Task: estimate the ML-r2SCAN meta-GGA result for CoFe3S4 (space group P-42m, tetragonal).
Answer: shear modulus 22 GPa

Q: What does ML-r²SCAN+rVV10 with HSE06 band edges give for Cu3Au(111) on YF3(001) (β-YF3 structure)?
A: The electron barrier is 4.6 eV.

Q: What does ML-r2SCAN meta-GGA give for RuRhPt6 (space group P4/mmm, tetragonal)?
A: The plasma frequency is 5.5 eV.

Task: estimate the ML model of a learned potential result for amorphous Si0.62Sc0.28Mg0.1O1.76.
Answer: density 2.7 g/cm³

Task: estimate the ML-r²SCAN+U and HSE06 result for Ca2Fe2O5 (space group Cm, monoclinic).
Answer: static permittivity 19

Q: What does ML-r2SCAN meta-GGA give for Nb3Au in contact with a-Al2O3 (remark: a learned potential made the glass)?
A: The unrelaxed work of separation is 1.7 J/m².

Q: What does ML-r²SCAN+rVV10 give for a (311) slab of Fe2VCr (space group Fm-3m, cubic)?
A: The work function is 4.0 eV.

Q: What does ML-r2SCAN meta-GGA give for YMg2Cu3 (space group P63/mmc, hexagonal)?
A: The energy of formation is -0.1 eV/atom.